Surrogate-model predictions

According to surrogate r2SCAN+rVV10, Fm-3m LaTe(100) on Pm-3m FeNi3(100) has a work of separation per unit area of 2.2 J/m^2.
According to surrogate r2SCAN+rVV10, I4/mmm ZrAl3(101) on Fm-3m HgPo(110) has a work of separation per unit area of 1.8 J/m^2.
According to surrogate r2SCAN+rVV10, P-6m2 WN(10-12) on Im-3m Na(110) has a work of separation per unit area of 1.5 J/m^2.
According to surrogate r2SCAN+rVV10, Hf$_5$Te$_4$(110)/Er(10$\bar{1}$0) has a work of separation per unit area of 1.7 J/m^2.
At the surrogate r2SCAN+rVV10 level, CuGaSe$_2$(110)/Na$_2$O(110) shows a work of separation per unit area of 1.3 J/m^2.
At the surrogate r2SCAN+rVV10 level, P-3m1 HfTe2(0001) on I4/mmm Ba2ZnN2(101) (remark: this method failed a lab check: work of separation) shows a work of separation per unit area of 0.6 J/m^2.
According to surrogate r2SCAN+rVV10, Dy(10$\bar{1}$0)/Nb$_3$Si(100) has a work of separation per unit area of 3.1 J/m^2.
According to surrogate r2SCAN+rVV10, Cu(111)/YB$_6$(111) has a work of separation per unit area of 2.3 J/m^2.
According to surrogate r2SCAN+rVV10, SrCaSi(001)/BaCu$_4$S$_3$(010) has a work of separation per unit area of 0.9 J/m^2.
According to surrogate r2SCAN+rVV10, MgB$_2$(10$\bar{1}$0)/Ni$_3$N(0001) has a work of separation per unit area of 4.7 J/m^2.
According to surrogate r2SCAN+rVV10, CoSi$_2$(110)/rhombohedral GeTe(11$\bar{2}$0) (remark: this method failed a lab check: work of separation) has a work of separation per unit area of 1.4 J/m^2.
At the surrogate r2SCAN+rVV10 level, P63/mcm Hf5Ge3(10-10) on P4/mmm FePt(100) shows a work of separation per unit area of 4.3 J/m^2.